# Values estimated by a neural network for materials that may not exist (not simulated directly)

monoclinic Ag2HgO2 in P2/m, No. 10 by ML-r2SCAN+U → bulk modulus K 54 GPa
1L GeSe/Ta(110) by ML-r2SCAN+rVV10 with HSE06 band edges (remark: this method failed a lab check) → n-type barrier height 1.06 eV
orthorhombic nickel(II) diselenite (NiSe2O5) in Pnma, No. 62 by ML-r2SCAN+U → hole effective mass 4.2 m_e
PbSnO3/PbTi0.75Zr0.25O3 heterostructure on a (001) SrZrO3 substrate by an ML model of a dielectric-dependent hybrid + spin-orbit coupling (remark: this method failed a lab check) → band offset VBM(PbSnO3) − VBM(PbZr0.25Ti0.75O3) -0.36 eV